Approximate values from a learned model for possibly hypothetical materials (not calculations).

Ni₄P₄PaZr₄ in #87 was studied in ML-DFT-r2SCAN, where its shear modulus equals 92 GPa.
Within ML-r²SCAN with HSE06's shift, amorphous Ti63Bi37 oxide (remark: a learned potential made the glass; this method failed a lab check) is found to have a predicted Tauc gap of 3.7 eV.
Within ML-DFT-HSE06, Sm on Ca's site in Ca2SmNbO6 in Pc (remark: further charges may be stable; 4f levels left out) is found to have a (+1/0) charge transition level above the VBM of 4.4 eV.
Within ML-DFT-r2SCAN, Na2Hf3S6 in C2/m is found to have a bulk modulus K of 52 GPa.
O₅RhTiY in #36 was studied in ML-r²SCAN, with HSE06's ε∞, where its low-frequency dielectric constant equals 20.
Co3W on amorphous ZrO2 was studied in ML-DFT-r2SCAN (remark: a learned potential made the glass; this method failed a lab check), where its gate electrode EWF equals 4.3 eV.
AlFe₅Nb₄ in #83 was studied in ML-DFT-r2SCAN, where its plasma energy ħω_p equals 2.6 eV.
Ba2SnO3 in Pnma was studied in ML-r²SCAN+U, where its shear modulus equals 27 GPa.
The (110) face of Hf₂O₆Zr in #136 was studied in ML-r²SCAN+rVV10, where its valence band maximum below the vacuum level equals 7.5 eV.
AsCdGeP in #24 was studied in ML-r²SCAN and r²SCAN+rVV10, where its electronic contribution to the dielectric constant equals 12.
Sr2HfTi2As4O18 in Pbam was studied in ML-r²SCAN+rVV10, where its bulk modulus K equals 85 GPa.
Within an ML model of the study of adsorption in HSE06+D4 (starting from r²SCAN's structures), the (100) surface of LiCu3BeSi2Te7 in P1 is found to have a hydrogen adsorption energy E_ads at the HSE06-D4 level of 0.5 eV.